Surrogate-model predictions

Crystal & Space group & System & Theory & Remark & Result \\
\hline
Ba4CaLa6Al2O17 & Cm & Ca migration by the vacancy mechanism, charge: 2, path: the easiest & ML-r2SCAN on a learned potential's paths & - & migration barrier 2.41 eV \\
Al-doped SiO$_2$ glass (2 cation % Al) & - & - & an ML model of a learned potential & - & density 2.18 g/cm³ \\
Ba2Ni2LaFe5O13 & P21 & - & ML-r2SCAN+U & - & shear modulus 47.9 GPa \\
Cr(110) on Si-ended La2SiO5(010) (X1 oxyorthosilicate structure) & - & - & ML-r2SCAN+rVV10 & this method failed a lab check & work of separation 1.39 J/m² \\
PbFCl-type LaSF(001)/rhombohedral RbErS$_2$(0001) interface, coincidence cell 2 & - & - & ML-r2SCAN+rVV10 with HSE06 band edges & 4f levels left out & valence offset (film less substrate) -2.38 eV \\
NiB/BeTe(001) & - & - & ML-r2SCAN with HSE06 band edges & this method failed a lab check & electron barrier 1.72 eV \\
monoclinic Ba$_5$Ce$_4$TiO$_{15}$ & C2/m & (11$\bar{4}$) surface plane & ML-r2SCAN & - & surface energy 0.91 J/m² \\
tetragonal Mg$_3$NiPd$_4$ & P4/mmm & - & ML-r2SCAN & - & plasma frequency 4.44 eV \\